Estimates from a network trained on simulations (not first-principles results):

| crystal | theory | minimum atom–atom distance between film and substrate [Å] |
|---|---|---|
| Fm-3m CaTe(100) on Pm-3m BaSnO3(110) | ML-r2SCAN+rVV10 | 2.2 |
| cubic HfN(100) on top of trigonal CaMg2As2(10-11) | ML-r2SCAN+rVV10 | 2.2 |